{"compound": "NaCaPaO4", "space_group": "Imma, No. 74", "system": "nitrogen substitutional on oxygen, in the growth environment that most promotes this defect", "method": "ML-r2SCAN with HSE06 band edges", "remark": "further charges may be stable", "formation energy with Fermi level in mid gap [eV]": 1.80}
{"compound": "amorphous SiO2/HfO2 with a mixed-oxide dipole layer (75% Ce, 25% Bi)", "method": "ML-r²SCAN", "remark": "a learned potential made the glass; this method failed a lab check; the HfO2 is largely crystalline", "threshold shift [V]": -0.555}